These calculated values have been blurred a little, so none is exact

At the approximate HSE06 level, S on O's site next to Ta on Hf's site in monoclinic HfO2 (remark: some electrons of S_O–Ta_Hf(-2) may be the host's own; a level of S_O–Ta_Hf may be missing) shows a transition level above valence band (-1/-2) of 5.62 eV.